1. tetragonal gallium bismuth antimonide Ga8Bi3Sb5 (P-4), (100) surface plane: ML-r2SCAN+rVV10 workfunction 4.44 eV
2. Ni(001)/Ta2C(01−11) interface: ML-r2SCAN+rVV10 (remark: this method failed a lab check) work of separation W_sep 4.52 J m-2
3. cubic Au6 Ge3 P1 Sb2 Se12 (F-43m), (331) surface plane: ML-r²SCAN E_surf 0.17 J m-2
4. Sn(100)/Ta2O5(110) interface: ML-r2SCAN+rVV10 with HSE06 band edges electron barrier height 1.68 eV
5. tetragonal ordered Cd0.5Zn0.5GeP2 (I-4), In replacing Ge (In_Ge): an ML model of the study of a defect (r2SCAN, against HSE06's band edges) (remark: further charges may be stable) formation energy of the defect with the Fermi level at mid-gap, under growth conditions that favour it 0.25 eV
6. film of TaPd3 on Si(001), with segregated N: ML-r²SCAN interface energy 0.01 J m-2
7. orthorhombic intermetallic Ca2Pd3Sn (Pmm2): ML-r²SCAN estimated VBM–CBM gap 0.00 eV
8. orthorhombic intermetallic Ca2LaIr (Amm2): ML-r2SCAN+rVV10 formation enthalpy -0.36 eV/atom
9. Li(110)/Li-terminated LiAlO2(101) interface: ML-r2SCAN+rVV10 with HSE06 band edges electron barrier height 1.06 eV
10. SrCd2AlTe4 (I-4): ML-DD-r2SCANH with spin-orbit coupling estimated VBM–CBM gap 1.16 eV
11. monoclinic C6H6PdN8O4 (P21/c): ML-r2SCAN+rVV10 shear modulus μ 8.2 GPa
12. monoclinic hafnium molybdenum oxide HfMo2O8 (C2/c), Cs replacing O (Cs_O), at the chemical potential limit most favorable to the defect: ML-r2SCAN with HSE06 band edges (remark: further charges may be stable) defect formation energy with EF halfway between the VBM and CBM 2.36 eV
13. orthorhombic O10 P2 Ti1 W1 (Fmm2), 300 K: ML-r2SCAN+U isotope-pure lattice thermal conductivity (LTC) 2.62 W/m-K
14. KCuThS3 (Cmcm): ML-r2SCAN+rVV10 mh 2.14 m0
15. Al0.5Ga0.5As/In0.9375Ga0.0625As0.875Sb0.125 on InAs(001): ML-HSE06+SOC (remark: this method failed a lab check) valence-band edge of Al0.5Ga0.5As above that of In0.9375Ga0.0625As0.875Sb0.125 -0.07 eV
16. GaAs0.8125Sb0.1875/In0.625Ga0.375As heterostructure, pseudomorphic on GaAs(110): ML-HSE06+SOC (remark: this method failed a lab check) valence-band edge of GaAs0.8125Sb0.1875 above that of In0.625Ga0.375As 0.02 eV
17. K24Bi7AuBr48 (P-1): ML-HSEsol estimated VBM–CBM gap 1.57 eV
18. In0.1875Ga0.8125As/InN heterostructure, pseudomorphic on GaAs(001): ML-HSE06+SOC (remark: this method failed a lab check) valence-band edge of In0.1875Ga0.8125As above that of InN 0.07 eV
19. C14H12N4 (R32): ML-r2SCAN+rVV10 estimated VBM–CBM gap 3.17 eV
20. orthorhombic yttrium lutetium oxide YLuO3 (Pnma), Y vacancy (V_Y) diffusion, ion charge: 3, path: the easiest: ML-r2SCAN on a learned potential's paths migration energy barrier 3.04 eV
21. Cu(111) on Al2SiO5(101) (andalusite structure): ML-r2SCAN+rVV10 (remark: this method failed a lab check) work of separation W_sep 0.71 J m-2
22. rhombohedral intermetallic V3Mo3Al2 (R32), (01-12) surface plane: an ML model of the study of adsorption in HSE06+D4 (starting from r2SCAN's structures) adsorption energy E_ads of CO calculated using HSE06 with the D4 dispersion correction -2.97 eV
23. tetragonal Cu1 Sc1 Se4 Si1 (I-4), (001) surface plane: ML-r2SCAN+rVV10 E_surf 0.43 J m-2
24. C5H9NO4 (Ibam): ML-DD-r2SCANH with spin-orbit coupling estimated VBM–CBM gap 8.05 eV
25. amorphous Si44Rb27P16B13 oxide: ML-r²SCAN (remark: a learned potential made the glass) DC dielectric constant 5.48
26. ThCo5 (P21212): ML-r2SCAN, quasi-harmonic to first order direction-averaged linear expansion coefficient αL(300 K) computed with the r2SCAN functional 13.0 ×10⁻⁶ K⁻¹
27. triclinic barium yttrium nitride Ba6Y7N14 (P-1), (12-2) surface plane: ML-r²SCAN workfunction 2.29 eV
28. hexagonal barium zirconium tin oxide Ba3ZrSnO6 (P63mc): ML-r²SCAN electronic contribution to the dielectric constant 4.57
29. cubic Si (Im-3m), dilute Ba dopant: ML-r²SCAN enthalpy of solution from the pure element 3.22 eV
30. monoclinic B1 Cs2 In1 Se4 (C2/c), temperature: 300: ML-r²SCAN r2SCAN-BTE orientationally averaged lattice thermal conductivity at 300 K in the isotopically pure limit 0.33 W/m-K
31. tetragonal strontium tin oxide Sr3SnO5 (P4/mmm), (100) surface plane: ML-r2SCAN+rVV10 E_surf 1.06 J m-2
32. rhombohedral Ni1 O12 S3 Ti1 (R3c): ML-r2SCAN+U and HSE06 electronic contribution to the dielectric constant 3.02